Surrogate-model predictions for real and hypothetical materials.

Within ML-r²SCAN, BaRu2B6 in Cmmm is found to have an Im ε_inter at ħω = 0.5 eV of 35.8.

Within ML-r²SCAN, Ni11Ge3Si3 in Pmn2_1 is found to have an Im ε_inter at ħω = 0.5 eV of 58.